Surrogate-model predictions

formula & symmetry & system & theory & remark & result \\
\hline
bixbyite In2O3 & - & complex of Ga substituting for In and substitutional La on the In sublattice & ML-HSE06 & shallow levels aren't counted & +1/0 charge-state transition energy above the VBM 0.6 eV \\
wurtzite AlN & - & Na_Al substitutional defect next to the Li_i defect & ML-predicted HSE06 & shallow levels aren't counted & thermodynamic charge transition level (0/-1) from the valence band 1.21 eV \\
Si2N2O & Cmc21, No. 36 & pair made of an oxygen vacancy and a vanadium interstitial defect & ML-HSE06 & shallow levels aren't counted & transition level above valence band (0/-1) 4.8 eV \\
β-Si3N4 & - & 1NN complex of a vacant Si site with the La_Si substitutional defect & ML-estimated HSE06 & shallow levels aren't counted & 0/-1 level, VBM-referenced 1.47 eV \\